Estimates for ideal, clean interfaces

Calculations on C2/m CuAl(10-1) on R-3c TeO3(0001) with ML-estimated r2SCAN+rVV10 (remark: this method failed a lab check: work of separation) yield a work of interfacial separation of 4.83 J/m².

Calculations on P63/mmc ZrNi3(10-10) on Fd-3m C(111) with ML-estimated r2SCAN+rVV10 (remark: this method failed a lab check: work of separation) yield a work of interfacial separation of 4.94 J/m².

With ML-estimated r2SCAN+rVV10, we obtain for cubic Ir(100) grown on rhombohedral BaNiF<sub>6</sub>(10-10) (remark: this method failed a lab check: work of separation) a work of interfacial separation of 1.19 J/m².

With ML-estimated r2SCAN+rVV10, we obtain for Pu2C3-type Y<sub>2</sub>C<sub>3</sub>(100) grown on cubic PbS(100) (remark: this method failed a lab check: work of separation) a work of interfacial separation of 1.72 J/m².

With ML-estimated r2SCAN+rVV10, we obtain for hexagonal Nb<sub>2</sub>GaC(0001) grown on rosiaite-type PbSb<sub>2</sub>O<sub>6</sub>(10-12) (remark: this method failed a lab check: work of separation) a work of interfacial separation of 3.75 J/m².

With ML-estimated r2SCAN+rVV10, we obtain for Ru(0001)/WSi-terminated W<sub>5</sub>Si<sub>3</sub>(110) (remark: this method has passed no lab check, and failed one on pairs that react) a work of separation (WoS) of 5.16 J/m².

With ML-estimated r2SCAN+rVV10, we obtain for hexagonal La<sub>10</sub>Si<sub>8</sub>O<sub>3</sub>(10-10) grown on α-Ti<sub>3</sub>AlC<sub>2</sub>(0001) a work of interfacial separation of 2.73 J/m².

With ML-estimated r2SCAN+rVV10, we obtain for P63mc InN(0001)A on I4/mmm SrO2(001) a work of interfacial separation of 0.64 J/m².

With ML-estimated r2SCAN+rVV10, we obtain for CsCl-type PrMg(100) grown on SiC(100) [F-43m] (remark: this method failed a lab check: work of separation) a work of interfacial separation of 4.11 J/m².

Calculations on cubic ZrRh<sub>3</sub>(100) grown on tetragonal SnF<sub>4</sub>(001) with ML-estimated r2SCAN+rVV10 (remark: this method failed a lab check: work of separation) yield a work of interfacial separation of 1.46 J/m².

Calculations on P4/nmm AgLaOS(001) on Pnma PbBi2S4(001) with ML-estimated r2SCAN+rVV10 yield a work of interfacial separation of 1.02 J/m².

Calculations on Pm-3n Nb3Ge(110) on Fm-3m PbS(111) with ML-estimated r2SCAN+rVV10 (remark: this method failed a lab check: work of separation) yield a work of interfacial separation of 2.71 J/m².

Calculations on hexagonal PdTe(0001) grown on tetragonal Ti<sub>5</sub>Te<sub>4</sub>(100) with ML-estimated r2SCAN+rVV10 yield a work of interfacial separation of 1.07 J/m².

Calculations on Pm-3m Ti3InN(110) on Fm-3m Co2FeAl(110) with ML-estimated r2SCAN+rVV10 yield a work of interfacial separation of 4.59 J/m².

Calculations on monoclinic Cu<sub>2</sub>GeS<sub>3</sub>(010) grown on cubic CaF<sub>2</sub>(110) with ML-estimated r2SCAN+rVV10 yield a work of interfacial separation of 0.77 J/m².

With ML-estimated r2SCAN+rVV10, we obtain for I4/m Nb5Te4(100) on P63mc MoN(11-20) a work of interfacial separation of 1.67 J/m².

With ML-estimated r2SCAN+rVV10, we obtain for P63/mmc AgCoO2(0001) on R-3m KErTe2(11-20) a work of interfacial separation of 1.55 J/m².

Calculations on hexagonal NbB<sub>2</sub>(10-11) grown on tetragonal PbTiO<sub>3</sub>(100) with ML-estimated r2SCAN+rVV10 (remark: this method failed a lab check: work of separation) yield a work of interfacial separation of 1.59 J/m².

Calculations on cubic NbN(100) grown on hexagonal BaAgP(10-10) with ML-estimated r2SCAN+rVV10 (remark: this method failed a lab check: work of separation) yield a work of interfacial separation of 0.85 J/m².

Calculations on bcc Cr(111) grown on wurtzite CuI(10-10) with ML-estimated r2SCAN+rVV10 (remark: this method failed a lab check: work of separation) yield a work of interfacial separation of 2.19 J/m².

With ML-estimated r2SCAN+rVV10, we obtain for Ba(110)/Mo<sub>2</sub>C(110) (remark: this method has passed no lab check, and failed one on pairs that react) a work of separation (WoS) of 2.1 J/m².

With ML-estimated r2SCAN+rVV10, we obtain for I-4 ZnGa2Te4(100) on Pmmm KAuO2(010) a work of interfacial separation of 0.26 J/m².

With ML-estimated r2SCAN+rVV10, we obtain for hexagonal Ti(10-11) grown on rhombohedral IrF<sub>3</sub>(01-12) (remark: this method failed a lab check: work of separation) a work of interfacial separation of 4.4 J/m².

With ML-estimated r2SCAN+rVV10, we obtain for P63/mmc Ru(0001) on Fm-3m KBr(100) (remark: this method failed a lab check: work of separation) a work of interfacial separation of 0.53 J/m².